# Properties predicted by machine learning for possibly hypothetical materials (not simulated directly)

At the ML-r2SCAN meta-GGA level, Zr3Ti2Ni4Te2As (P4/m) shows an elastic modulus of 152 GPa.